Provenance: each value below was estimated by a machine-learned model emulating the named method, and none was calculated or measured. Some random noise has been added.

System: Cu on Si (111) with F at an interstitial site at the interface (remark: an idealized interface); functional: ML-r2SCAN meta-GGA; interface segregation energy (lowest-energy interface site minus semiconductor bulk site): -0.26 eV.
Evaluating the segregation energy for one Al atom in place of a host Si atom in the interfacial region of NbNi3/Si (100) (remark: an idealized interface) with ML-r2SCAN meta-GGA gives -1.4 eV.
According to ML-r2SCAN meta-GGA, the segregation energy (minimum dopant energy over interface sites minus its energy within the semiconductor) for Zn occupying one Si site at the interface between Ta and Si (110) (remark: an idealized interface) equals -1.7 eV.
For a system consisting of interstitial Zr where YCu2 (relaxed from COD 2310298) meets SiGe (100) (remark: an idealized interface), the ML-r2SCAN meta-GGA segregation energy (negative when the best interface site is more stable than a site inside the semiconductor) is about -2.75 eV.
The entry for an extra O atom between lattice sites at the interface between Mg0.8Al0.2O1.1 and Si (100) (remark: an idealized interface; a learned potential made the glass) records the ML-r2SCAN meta-GGA minimum segregation energy (interface minus semiconductor interior, at the most favourable site) as about -0.9 eV.
